Values estimated by a neural network (not calculations).

Calculations on tetragonal Rb2TaOBr5 (I4mm) with ML-r2SCAN+rVV10 yield a mean electron mass of 1.30 electron masses.

Calculations on tetragonal La6InBSe12 (I4mm) with ML-r2SCAN+rVV10 yield a mean electron mass of 0.98 electron masses.